Estimates, from a fitted model

# ML-estimated linear thermal expansion coefficient [10⁻⁶/K]; ML-estimated formation enthalpy per atom [eV/atom]; ML-estimated volume per atom [Å³]; ML-estimated bulk modulus [gigapascals]
SbS 20.2 -0.27 25.5 27
GdNb₅O₁₄ 6.1 -3.0 12.43 180
EuAg₀.₉₅Sb₀.₉₇P₀.₀₃ 17.9 -0.8 27.1 45
Ti₃Si₀.₇Ge₀.₃C₂ 9.2 -0.9 12.06 180
Ho₂Zr₂O₇ 8.8 -3.8 13.05 170
Fe₆Pt 10.4 -0.06 12.69 160
ZnAu0.25Pt0.75 14.3 -0.50 14.59 170
K₂TaO₂F₃ 25.5 -3.1 16.31 37
TiMn₂Co 12.7 -0.29 12.86 150
KSmTiS₄ 17.9 -1.8 25.1 31
NaLiO 25.7 -1.7 11.00 62
Na₀.₉₈Fe₀.₇Co₀.₃O₂ 10.5 -1.7 10.69 130
Sc₆Nd₄Te₂₇Si₆ 13.7 -1.0 29.9 36
RbCaBr₃ 33.7 -2.3 35.0 18
In6Sb6Se17 15.3 -0.42 26.6 33
Ba0.94Sr0.06MoO3 9.5 -2.6 13.32 180
MgSiO 9.4 -1.8 14.07 100
Hf(CrS₄)₂ [P2₁3] 8.4 -0.9 20.8 39
La₃Ni₁.₅Co₀.₅O₆.₉₅ 12.8 -2.9 12.69 140
ErV₀.₉P₀.₁O₄ 4.8 -3.2 13.01 140
Se₆O₁₁Br₂ 27.1 -0.77 17.11 24
Hf₀.₉₂Nb₀.₀₈C₀.₈₇ 7.1 -1.1 12.92 240
LiInSe₁.₉₅Te₀.₀₅ 9.8 -1.0 25.9 35
RbY(TeO₄)₂ 10.7 -1.9 14.76 75
TiZnCoO₄ [Pnma] 10.4 -2.3 10.75 170
Fe₂P₀.₆₈₄₉Ge₀.₀₃₆C₀.₁₅₉ 12.8 -0.32 11.04 180
Mn1.9Zn0.1P 16.4 -0.52 12.75 110
PO₃ 21.6 -2.1 13.70 23
TbAl2Fe7 12.2 -0.19 13.96 120
V₂PdPt₂ 9.9 -0.37 14.29 220
ScBe13 9.4 -0.19 9.08 110
KZr₂ScS₆ 13.1 -1.9 25.5 31